Values estimated by a neural network for materials that may not exist

Task: estimate the ML-r2SCAN+rVV10 result for orthorhombic Cs<sub>2</sub>MnGeS<sub>4</sub> in No. 70.
Answer: density of states effective mass for electrons 3.6 mₑ

Task: estimate the ML-r2SCAN+rVV10 result for GaPaHCl4 in C2/m.
Answer: density of states effective mass for electrons 14.5 mₑ

Q: What does ML-r2SCAN give for SrSmCuS3 in Pnma?
A: The density of states effective mass for electrons is 0.79 mₑ.

Task: estimate the ML-r2SCAN+rVV10 result for monoclinic Tl<sub>2</sub>UPu<sub>2</sub>Se<sub>6</sub> in No. 12.
Answer: density of states effective mass for electrons 6.3 mₑ

Task: estimate the ML-r2SCAN result for trigonal LaY<sub>3</sub>Zr<sub>4</sub>Al<sub>4</sub>O<sub>24</sub> in No. 163.
Answer: density of states effective mass for electrons 8.9 mₑ

Q: What does ML-r2SCAN+rVV10 give for monoclinic K<sub>3</sub>Bi<sub>2</sub>LaS<sub>6</sub> in No. 12?
A: The density of states effective mass for electrons is 0.95 mₑ.

Q: What does ML-r2SCAN+rVV10 give for monoclinic C<sub>16</sub>H<sub>16</sub>BrMnI<sub>2</sub>O<sub>3</sub> in No. 4?
A: The density of states effective mass for electrons is 9.5 mₑ.

Q: What does ML-r2SCAN+rVV10 give for trigonal AuScP<sub>2</sub>S<sub>6</sub> in No. 163?
A: The density of states effective mass for electrons is 5.9 mₑ.

Q: What does ML-r2SCAN give for Pb4W3TiO12 in Cm?
A: The density of states effective mass for electrons is 1.94 mₑ.

Task: estimate the ML-r2SCAN+rVV10 result for orthorhombic Mn<sub>15</sub>H<sub>13</sub>Cl<sub>4</sub>P<sub>3</sub>Zn in No. 44.
Answer: density of states effective mass for electrons 3.3 mₑ

Task: estimate the ML-r2SCAN result for hexagonal SrP<sub>2</sub>O<sub>6</sub> in No. 193.
Answer: density of states effective mass for electrons 0.53 mₑ

Task: estimate the ML-r2SCAN result for monoclinic SrSO<sub>4</sub> in No. 4.
Answer: density of states effective mass for electrons 0.52 mₑ

Q: What does ML-r2SCAN give for tetragonal LiLaTlZnF<sub>7</sub> in No. 107?
A: The density of states effective mass for electrons is 2.63 mₑ.

Task: estimate the ML-r2SCAN result for AmSbO4 in I41/a.
Answer: density of states effective mass for electrons 0.79 mₑ

Task: estimate the ML-r2SCAN result for monoclinic Cs<sub>2</sub>AlSb<sub>3</sub>O<sub>10</sub> in No. 14.
Answer: density of states effective mass for electrons 0.38 mₑ

Q: What does ML-r2SCAN give for GaF3 in Cmcm?
A: The density of states effective mass for electrons is 0.53 mₑ.

Q: What does ML-r2SCAN give for monoclinic Li<sub>6</sub>Mg<sub>3</sub>U<sub>2</sub>W<sub>4</sub>O<sub>24</sub> in No. 15?
A: The density of states effective mass for electrons is 21.8 mₑ.

Q: What does ML-r2SCAN+rVV10 give for rhombohedral NaLiGa<sub>2</sub>Br<sub>8</sub> in No. 148?
A: The density of states effective mass for electrons is 0.48 mₑ.

Task: estimate the ML-r2SCAN+rVV10 result for trigonal Rb<sub>2</sub>NaRhTe<sub>6</sub> in No. 164.
Answer: density of states effective mass for electrons 1.12 mₑ

Q: What does ML-r2SCAN+U give for tetragonal Mn<sub>2</sub>SiSnP<sub>2</sub>WO<sub>13</sub> in No. 82?
A: The density of states effective mass for electrons is 6.0 mₑ.

Task: estimate the ML-r2SCAN+rVV10 result for triclinic C<sub>14</sub>H<sub>12</sub>Co<sub>3</sub>N<sub>2</sub>O<sub>12</sub> in No. 2.
Answer: density of states effective mass for electrons 7.6 mₑ

Task: estimate the ML-r2SCAN+rVV10 result for orthorhombic Rb<sub>2</sub>PH in No. 62.
Answer: density of states effective mass for electrons 0.37 mₑ

Q: What does ML-r2SCAN+rVV10 give for monoclinic CsKNaAlAs<sub>2</sub> in No. 9?
A: The density of states effective mass for electrons is 0.210 mₑ.

Q: What does ML-r2SCAN+U+rVV10 give for monoclinic UTiF<sub>6</sub> in No. 12?
A: The density of states effective mass for electrons is 4.9 mₑ.